Task: estimate the ML-r²SCAN result for a (001)-oriented surface of Rh₅Co [C2/m].
Answer: work function 4.79 eV

Task: estimate the ML-r2SCAN+rVV10 result for a (041)-oriented surface of Bi₄TlNa [Cmcm].
Answer: work function 3.74 eV

Task: estimate the ML-r²SCAN result for the (112) surface of Mg4Ta3Au5 [P4/mmm].
Answer: work function 4.09 eV

Q: What does ML-r²SCAN give for a (001)-oriented surface of Ti₄CN₂ [C2/m]?
A: The work function is 3.72 eV.

Q: What does ML-r²SCAN give for a (001)-oriented surface of Sr₁₀Ge₆F [I4̄2m]?
A: The work function is 2.84 eV.

Task: estimate the ML-r²SCAN result for the (103) surface of CuIrO4 [I41md].
Answer: work function 6.56 eV

Task: estimate the ML-r2SCAN+rVV10 result for a (101̄1)-oriented surface of Pt₆Nb₂Al [P6/mmm].
Answer: work function 4.93 eV

Q: What does ML-r²SCAN give for a (210)-oriented surface of WMo₂Fe₄Ga [Fm3̄m]?
A: The work function is 4.27 eV.

Q: What does ML-r2SCAN+rVV10 give for the (001) surface of La7GeBi2N2 [I4/mmm]?
A: The work function is 2.51 eV.

Q: What does ML-GGA-PBEsol give for a (421)-oriented surface of Hg₄Rh₃Pd [P4/mmm]?
A: The work function is 4.74 eV.

Task: estimate the ML-r²SCAN result for the (10-10) surface of UAl2Ge2 [P-3m1].
Answer: work function 3.58 eV

Task: estimate the ML-r²SCAN result for a (001)-oriented surface of CuCaAs [P4/nmm].
Answer: work function 1.79 eV